Machine-learning estimates, not calculations

Compound & Method & Work of separation per unit area [J m-2] \\
\hline
MgCu$_2$(100)/TiSe$_2$(0001) & ML-predicted r2SCAN+rVV10 & 1.28 \\